Machine-learning estimates, not calculations

- LaH2(111) [Fm-3m] deposited on BiF3(101) [Pnma]: estimated r2SCAN+rVV10 (remark: this method failed a lab check: work of separation) work of separation 2.45 J/m²
- Ta2B(101) [I4/mcm] deposited on Mg2Ge(110) [Fm-3m]: estimated r2SCAN+rVV10 (remark: this method failed a lab check: work of separation) work of separation 2.63 J/m²
- Nb2C(201) [Pnma] deposited on SrCO3(001) [Pnma]: estimated r2SCAN+rVV10 (remark: this method failed a lab check: work of separation) work of separation 1.47 J/m²
- Pnma CaZrO3(100) on Pnma La2TiO5(001): estimated r2SCAN+rVV10 work of separation 1.69 J/m²
- LaRh2(111) [Fd-3m] deposited on InTaO4(010) [P2/c]: estimated r2SCAN+rVV10 (remark: this method failed a lab check: work of separation) work of separation 2.19 J/m²
- LiO(11-20) [P63/mmc] deposited on La2Hf2O7(110) [Fd-3m]: estimated r2SCAN+rVV10 work of separation 0.97 J/m²
- Sn(100) [I41/amd] deposited on CrB4(101) [Pnnm]: estimated r2SCAN+rVV10 work of separation 1.76 J/m²
- Zr2Ni(101) [I4/mcm] deposited on ThGe(100) [Fm-3m]: estimated r2SCAN+rVV10 work of separation 2.43 J/m²
- Y5Si3(0001) [P63/mcm] deposited on NbB2(0001) [P6/mmm]: estimated r2SCAN+rVV10 work of separation 3.76 J/m²
- Pt(001) deposited on FeB-structured HfSi(111): estimated r2SCAN+rVV10 (remark: this method has passed no lab check, and failed one on pairs that react) work of separation 5.11 J/m²
- Na(110) [Im-3m] deposited on RbYS2(10-14) [R-3m]: estimated r2SCAN+rVV10 (remark: this method failed a lab check: work of separation) work of separation 0.26 J/m²
- Sn(101) [I41/amd] deposited on NiS(11-20) [R3m]: estimated r2SCAN+rVV10 work of separation 1.15 J/m²
- ScB2(10-11) [P6/mmm] deposited on InGaSb2(112) [P-4m2] [zincblende (110)]: estimated r2SCAN+rVV10 (remark: this method failed a lab check: work of separation) work of separation 1.57 J/m²
- NaLuS2(0001) [R-3m] deposited on HfSe2(0001) [P-3m1]: estimated r2SCAN+rVV10 work of separation 0.41 J/m²
- R3m NiS(10-11) on P42/mnm MoO2(100): estimated r2SCAN+rVV10 work of separation 1.45 J/m²
- Pm-3m ZrRu(100) on I4/mmm Pt2Si(100): estimated r2SCAN+rVV10 work of separation 4.15 J/m²
- ScPd3(100) [Pm-3m] deposited on IrP3(100) [Im-3]: estimated r2SCAN+rVV10 (remark: this method failed a lab check: work of separation) work of separation 3.68 J/m²
- Fm-3m TaN(100) on P-62m CaP(10-10): estimated r2SCAN+rVV10 (remark: this method failed a lab check: work of separation) work of separation 1.56 J/m²
- HoRh(110) [Pm-3m] deposited on Li(110) [Im-3m]: estimated r2SCAN+rVV10 work of separation 1.82 J/m²
- HfB2(11-20) [P6/mmm] deposited on CaS(100) [Fm-3m]: estimated r2SCAN+rVV10 (remark: this method failed a lab check: work of separation) work of separation 1.15 J/m²
- Si3Ge(112) [P-4m2] [diamond structure (110)] deposited on PbTiO3(110) [Pm-3m]: estimated r2SCAN+rVV10 work of separation 2.16 J/m²
- Sr(111) deposited on FeB-structured HfSi(210): estimated r2SCAN+rVV10 (remark: this method has passed no lab check, and failed one on pairs that react) work of separation 1.6 J/m²
- TaN(100) [Fm-3m] deposited on PbSe(100) [Fm-3m]: estimated r2SCAN+rVV10 (remark: this method failed a lab check: work of separation) work of separation 1.48 J/m²
- Rh2P(110) [Fm-3m] deposited on La2TiO5(001) [Pnma]: estimated r2SCAN+rVV10 (remark: this method failed a lab check: work of separation) work of separation 1.46 J/m²